Estimated by a model fitted to DFT

According to estimated r²SCAN+rVV10, a CdGeAs2(110) (I-42d)/PrOI(001) (P4/nmm) junction has an interfacial work of separation of 0.2 J m⁻².
At the estimated r²SCAN+rVV10 level, a Ti5Se4(100) (I4/m)/CaO(100) (Fm-3m) junction (remark: this method failed a lab check: work of separation) shows an interfacial work of separation of 0.3 J m⁻².
According to estimated r²SCAN+rVV10, an Ir(100) (Fm-3m)/VH2(110) (Fm-3m) junction has an interfacial work of separation of 4.2 J m⁻².
According to estimated r²SCAN+rVV10, a Sn(101) (I41/amd)/PbTiO3(100) (P4mm) junction (remark: this method failed a lab check: work of separation) has an interfacial work of separation of 0.6 J m⁻².
According to estimated r²SCAN+rVV10, a Cu3Al(100) (Pmmn)/V3Si(110) (Pm-3n) junction has an interfacial work of separation of 3.9 J m⁻².
According to estimated r²SCAN+rVV10, a Th(111) (Fm-3m)/Er(0001) (P63/mmc) junction has an interfacial work of separation of 2.5 J m⁻².
According to estimated r²SCAN+rVV10, a Nb2B3(010) (Cmcm)/ZrH2(101) (I4/mmm) junction has an interfacial work of separation of 3.4 J m⁻².
At the estimated r²SCAN+rVV10 level, the interface between Co(0001) and TiAl-terminated antiperovskite-structured Ti3AlC(001) (remark: this method has passed no lab check, and failed one on pairs that react) shows an interfacial work of separation of 3.7 J m⁻².